ML-r2SCAN+rVV10 predicts that ML PdS₂ contacted by Bi (011̄2) has a rigid work of separation of 0.4 J/m^2.
ML-DFT-r2SCAN predicts that Bi₂Cu₂O₅ [#45] has an ε(0) of 22.
ML-DFT-r2SCAN predicts that Al₂O₈Si₂Yb [#165] (remark: without LO-TO splitting) has a top zone-centre optical mode of 1093 cm-1.
an ML model of a dielectric-dependent hybrid+SOC predicts that β-AlₓIn₁₋ₓGaO₃ (x = 0.75)/β-(AlₓIn₁₋ₓ)₂O₃ (x = 0.75), (001) orientation, at the in-plane lattice constant of β-AlGaO₃ (remark: this method failed a lab check) has a conduction-band edge of the second layer above that of the first layer of 0.3 eV.
ML-r2SCAN+rVV10 and HSE06 predicts that H₃O₃Tl [#148] has a high-frequency dielectric constant ε_∞ of 3.6.
ML-RPBE gives a B₂SmTc₃(112̄0) slab [#191] a CO adsorption energy (RPBE) of -2.3 eV.
ML-DFT-r2SCAN gives an IrSi₃Y(001) slab [#107] a work function Φ of 3.9 eV.
ML-DFT-r2SCAN gives a Ni₄Sc₃SrZn₁₂(001) slab [#63] a work function Φ of 3.6 eV.
ML-r2SCAN+rVV10 predicts that FI₃Mg₆P₂ [#194] has a ΔE_f of -1.1 eV per atom.
ML-DFT-r2SCAN gives CaGa₂Ge₂MgN₆ [#4] a G-modulus of 85 GPa.
ML-r2SCAN+rVV10 predicts that KC₃O₅N₄H [#2] (remark: without LO-TO splitting) has a top zone-centre optical mode of 3112 cm-1.
ML-DFT-r2SCAN gives amorphous HfCaAlOx (Hf:Ca:Al = 46:44:10) (remark: a learned potential made the glass) a static relative permittivity ε_r of 15.
ML-DFT-PBEsol gives a Ni₁₂Si₃V(321) slab [#229] a work function Φ of 4.9 eV.
ML-DFT-HSE06 predicts that Al₃Cu₂O₆Rb [#11] has a predicted bandgap energy of 3.3 eV.
ML-G0W0 with spin-orbit coupling gives Sr3P2O2Se6 [C2/m] a predicted bandgap energy of 2.7 eV.
ML-r2SCAN+rVV10 with HSE06 band edges gives a missing K atom in K₂Se₂SnTe [#36] (remark: further charges may be stable) a (0/1-) acceptor level above the valence band of 0.6 eV.
ML-DFT-r2SCAN gives Ba₄Cu₂Ta₉Ti₃Zn₆ [#99] a Drude plasma frequency of 2.9 eV.
ML-r2SCAN+rVV10 with HSE06 band edges gives Te-site N in CdSb₂Te₄ [#160] (remark: further charges may be stable) a (0/1-) acceptor level above the valence band of 0.0 eV.
ML-DFT-r2SCAN predicts that the interface between crystalline Hf₃BaN₄ and a-ZrO₂, with 2 O/nm² at the interface (remark: a learned potential made the glass) has an unrelaxed work of adhesion of 3.9 J/m^2.
ML-r2SCAN with HSE06 band edges gives Mg-site Li in rubidium magnesium fluoride [#194] (growth conditions giving the lowest defect formation energy) (remark: further charges may be stable) a ΔH_f (E_F = E_VBM + E_g/2) of -1.4 eV.
ML-HSE06+SOC predicts that GaP/In₀.₅Al₀.₁₂₅Ga₀.₃₇₅As₀.₅P₀.₅, (110) orientation, at the in-plane lattice constant of InP (remark: this method failed a lab check) has a valence-band edge of the first layer above that of the second layer of 0.1 eV.
ML-r2SCAN+rVV10 with HSE06 band edges predicts that Cmc2₁ BaMgF₄ (010) on C222₁ BaNb₂O₆ (010) has a valence-band edge of the film above that of the substrate of -2.5 eV.
ML-r2SCAN with HSE06 band edges gives an Y₃Au₂/Ge (111) Schottky contact (remark: this method failed a lab check) an n-type SBH of 0.4 eV.
ML-r2SCAN with HSE06 band edges predicts that Si-site B in Ga₄O₈Si [#12] (remark: further charges may be stable) has a (0/1-) acceptor level above the valence band of 1.5 eV.
ML-DFT-r2SCAN gives a TiZn(101̄0) slab [#147] a S adsorption energy (r2SCAN) of -3.4 eV.
ML-DFT-r2SCAN gives amorphous Si85Sc15 oxynitride with 32% N (remark: a learned potential made the glass) an energy of formation of -2.3 eV per atom.
ML-DFT-r2SCAN gives InPtY₄ [#216] a B_0 of 65 GPa.
ML-r2SCAN with hybrid band edges gives a-B₀.₉Si₀.₁O₁.₁₃N₀.₂₈ in contact with GaN (remark: a learned potential made the glass; this method failed a lab check) a conduction band discontinuity (insulator relative to the semiconductor) of 4.4 eV.
ML-DFT-r2SCAN predicts that the (10-11) surface of ScHfSnC [P-3m1] has a surface formation energy of 1.7 J/m^2.
ML-DFT-HSE06 predicts that Ag₂Mn₂N₇ [#227] has a predicted bandgap energy of 0.0 eV.
ML-DFT-r2SCAN predicts that CaRbS₄Ta [#11] has a B_0 of 19 GPa.
ML-DFT-r2SCAN gives the interface between crystalline NbTaN₂ and a-ZrO₂ (remark: a learned potential made the glass; this method failed a lab check) a WF_eff of 3.9 eV.